{"formula": "monoclinic Ca2GaMoO6", "sg": "P21/c", "xc": "ML-r²SCAN+U", "mean vibrational frequency [cm-1]": 342}
{"formula": "rhombohedral Li2ReCl6", "sg": "R-3", "xc": "ML-r²SCAN+rVV10", "mean vibrational frequency [cm-1]": 196}
{"formula": "monoclinic Sr2GaNpO6", "sg": "P21/c", "xc": "ML-r²SCAN+U", "mean vibrational frequency [cm-1]": 288}
{"formula": "orthorhombic CsRb2LaGe3", "sg": "Pnma", "xc": "ML-r²SCAN", "mean vibrational frequency [cm-1]": 94}
{"formula": "monoclinic Be2Si2AsP3", "sg": "C2", "xc": "ML-r²SCAN", "mean vibrational frequency [cm-1]": 360}
{"formula": "monoclinic BaIn3AsSe5", "sg": "Cc", "xc": "ML-r²SCAN+rVV10", "mean vibrational frequency [cm-1]": 119}
{"formula": "orthorhombic Sr2In2SbAuSe7", "sg": "Cmc21", "xc": "ML-r²SCAN+rVV10", "mean vibrational frequency [cm-1]": 116}
{"formula": "Bi2Se2Te", "sg": "R-3m", "xc": "ML-r²SCAN+rVV10", "mean vibrational frequency [cm-1]": 93}
{"formula": "rhombohedral Ta2Ni3Rh3", "sg": "R-3m", "xc": "ML-r²SCAN", "mean vibrational frequency [cm-1]": 173}
{"formula": "triclinic Ca7FeSi4O16", "sg": "P-1", "xc": "ML-r²SCAN+U", "mean vibrational frequency [cm-1]": 406}
{"formula": "K4Pa3MoO12", "sg": "Cmc21", "xc": "ML-r²SCAN+U", "mean vibrational frequency [cm-1]": 274}
{"formula": "monoclinic K2As2O5F2", "sg": "C2/c", "xc": "ML-r²SCAN", "mean vibrational frequency [cm-1]": 340}
{"formula": "tetragonal YMn2Ge2", "sg": "I4/mmm", "xc": "ML-r²SCAN", "mean vibrational frequency [cm-1]": 169}
{"formula": "tetragonal Cu2InAlTe4", "sg": "I-4", "xc": "ML-r²SCAN+rVV10", "mean vibrational frequency [cm-1]": 139}
{"formula": "HfZrPd2O8", "sg": "I41md", "xc": "ML-r²SCAN", "mean vibrational frequency [cm-1]": 378}
{"formula": "triclinic La4Ag6MnO10", "sg": "P-1", "xc": "ML-r²SCAN", "mean vibrational frequency [cm-1]": 233}
{"formula": "orthorhombic LaMgAl3O7", "sg": "Cmme", "xc": "ML-r²SCAN", "mean vibrational frequency [cm-1]": 435}
{"formula": "BiTe", "sg": "P-1", "xc": "ML-r²SCAN+rVV10", "mean vibrational frequency [cm-1]": 78}
{"formula": "rhombohedral Ta5Ti5SiGeSb4", "sg": "R3", "xc": "ML-r²SCAN", "mean vibrational frequency [cm-1]": 183}
{"formula": "tetragonal ScCuAl2S4", "sg": "I-42m", "xc": "ML-r²SCAN", "mean vibrational frequency [cm-1]": 245}
{"formula": "rhombohedral Tm3AlO6", "sg": "R-3", "xc": "ML-r²SCAN", "mean vibrational frequency [cm-1]": 354}
{"formula": "monoclinic Ca2BeTe2Se", "sg": "C2/m", "xc": "ML-r²SCAN+rVV10", "mean vibrational frequency [cm-1]": 176}
{"formula": "orthorhombic Ga2S3", "sg": "Imm2", "xc": "ML-r²SCAN+rVV10", "mean vibrational frequency [cm-1]": 232}
{"formula": "orthorhombic NaScSiO4", "sg": "Pnma", "xc": "ML-r²SCAN", "mean vibrational frequency [cm-1]": 431}
{"formula": "monoclinic MgH2Se2O8", "sg": "P21/c", "xc": "ML-r²SCAN", "mean vibrational frequency [cm-1]": 610}
{"formula": "monoclinic CsSc3O5", "sg": "P21/m", "xc": "ML-r²SCAN", "mean vibrational frequency [cm-1]": 333}
{"formula": "tetragonal Ta4SeS", "sg": "P4/nmm", "xc": "ML-r²SCAN", "mean vibrational frequency [cm-1]": 166}
{"formula": "orthorhombic YNi3", "sg": "Cmcm", "xc": "ML-r²SCAN", "mean vibrational frequency [cm-1]": 168}
{"formula": "CsSrI3", "sg": "P63/mmc", "xc": "ML-r²SCAN+U+rVV10", "mean vibrational frequency [cm-1]": 69.8}
{"formula": "orthorhombic GeC12S2O24", "sg": "Cmm2", "xc": "ML-r²SCAN", "mean vibrational frequency [cm-1]": 668}
{"formula": "orthorhombic Ba2MnBiAs", "sg": "Cmc21", "xc": "ML-r²SCAN+rVV10", "mean vibrational frequency [cm-1]": 101}
{"formula": "Pb7Si8O22(O2)", "sg": "C2/m", "xc": "ML-r²SCAN", "mean vibrational frequency [cm-1]": 430}